Approximate values: calculated results with some random noise added.

For Se in Ta at 600 K, the ΔG_seg at grain boundaries expected from approximate r²SCAN is about -2.80 eV.
Here the metastable (6+/5+) thermodynamic transition level below the conduction band edge for the Cu_i-C_O associate in α-Al2O3 (remark: C_O–Cu_i(+5) can rearrange into a lower defect; C_O–Cu_i(+5) may not be converged; the host may rearrange around C_O–Cu_i(+5); a level of C_O–Cu_i may be missing) is given by approximate HSE as about 8.48 eV.
Density functional theory with approximate r²SCAN puts the (+/0) thermodynamic transition level above the valence band edge for F on O's site next to a vacancy of Mg in MgO (Fm-3m) at about -0.11 eV.
Going by approximate r2SCAN+rVV10, the unrelaxed work of adhesion for TiSe2/ML WSe2 should be about 0.0 J m-2.
